Every entry in this file is a machine-learned estimate of what the listed functional would return, not a calculated or measured result. Some random noise has been added.

ML-predicted r2SCAN predicts the work of separation (relaxed, with the impurity staying on whichever surface gives the lower energy) for the Ag(111)-on-IrO₂(110) interface carrying 4.3e14 atoms/cm² of magnesium (remark: not checked against measurements) to be 1.20 J/m2.
ML-predicted HSE06 | a substitutional vanadium dopant paired with a substitutional Mn dopant in silicon-I | pair binding energy for neutral pair from neutral constituents (positive if bound) | 3.1 eV
For a system consisting of the Pd(111)/PdCoO₂(011̄2) interface after the addition of boron at an areal density of 1.9 nm^-2 (remark: not checked against measurements), the ML-predicted r2SCAN interfacial work of separation (both surfaces relaxed, impurity retained by the one that binds it more strongly) is about 1.96 J/m2.
Next is nitrogen occupying one Ge site placed at the PtSi (MnP type)-on-Ge(110) interface (remark: an idealized interface), where ML-predicted r2SCAN puts the segregation energy (best interface site versus semiconductor bulk, negative values favour pile-up) at -1.6 eV.
Based on ML-predicted HSE06, the E_b for neutral pair from neutral constituents (positive = bound) for a vacancy of Sr next to B on Ti's site in tetragonal SrTiO3 (I4/mcm) is estimated at -0.43 eV.
Property: Eb (neutral pair from neutral constituents, energy released on pairing); system: Bi on Sn's site next to interstitial Ru in rutile SnO2 (P42/mnm); ML-predicted HSE06 value: 1.2 eV.
With exchange and correlation described by ML-predicted HSE06, the interstitial trapping energy for the Ni_i defect trapped by a vacant site bordered by four S in substitutional positions in diamond cubic Si (Fd-3m) (remark: all defects neutral) is about 0.3 eV.
With ML-predicted r2SCAN, the segregation energy per dopant atom for the Mn_i defect at the Nb₃Pt/Si(110) interface (remark: an idealized interface) is -2.55 eV.
The ML-predicted r²SCAN+rVV10 relaxed separation work (lower of the values for leaving the impurity on the film or on the substrate) for an interface holding 12.2 boron atoms per square nanometre between Sb(0001) and Pd₂Si(112̄1) (remark: this method has passed no lab check, and failed one on pairs that react) is 0.68 J/m2.
